Machine-learning estimates for materials that may not exist (not first-principles results)

[ML-r2SCAN+rVV10] Ca2I3Cl (C2/m, #12): me* = 0.88 m0
[ML-r2SCAN+rVV10] B13H10N2O8 (P-1, #2): me* = 6.0 m0
[ML-r2SCAN+rVV10] C14H16O8Se (P21, #4): me* = 6.6 m0
[ML-r2SCAN+rVV10] TlHg3P2Br3 (Pbcm, #57): me* = 0.31 m0